{"compound": "Y2AuIn7 intermetallic", "space_group": "P-4m2, tetragonal", "method": "ML-r2SCAN meta-GGA", "permittivity at 633 nm (ε2)": 29.6}
{"compound": "cesium tantalum molybdenum oxide (Cs8TaMo3O16)", "space_group": "P-1, triclinic", "method": "ML-r2SCAN meta-GGA", "electronic polarisability [Å³ per formula unit]": 63.1}
{"compound": "LaTaO4 (lanthanum tantalate)", "space_group": "P2/c, monoclinic", "method": "ML-r2SCAN meta-GGA", "vibrational free energy (600 K) [meV/atom]": -58}
{"compound": "Au3Ge5P6", "space_group": "I-43m, cubic", "method": "ML-r2SCAN meta-GGA", "largest harvesting figure [GPa]": 0.23}
{"compound": "PbS2 (lead(IV) sulfide)", "space_group": "Pnnm, orthorhombic", "method": "ML-r²SCAN shifted to the HSE06 gap with spin–orbit coupling", "refractive index at 589 nm": 3.17}
{"compound": "rhombohedral NiTiO3 (0001)/corundum-type Mg4Nb2O9 (0001)", "method": "ML-r²SCAN+rVV10 with HSE06 band edges", "conduction offset (film less substrate) [eV]": -0.25}
{"compound": "C18H10S2", "space_group": "P21/c, monoclinic", "method": "ML-r²SCAN+rVV10 shifted to the HSE06 gap", "birefringence at long wavelengths": 0.60}
{"compound": "barium aluminum germanide (BaAl3Ge)", "space_group": "I4mm, tetragonal", "method": "ML-r2SCAN meta-GGA", "lowest plasma frequency [eV]": 2.81}